MgHf₃N₄ [Pm3̄m], (210) slab
functional: ML-r2SCAN+rVV10
mean of the two principal surface stresses (tension positive): 2.09 N/m

RbYTe2 [R-3m], (01-12) surface
functional: ML-r2SCAN+rVV10
mean of the two principal surface stresses (tension positive): 0.28 N/m